Compound  Space group  Method  Hole effective mass m_h* [m_e]
Lu2NiTiO6 (lutetium nickel titanium oxide)  #14  ML-r2SCAN+U  5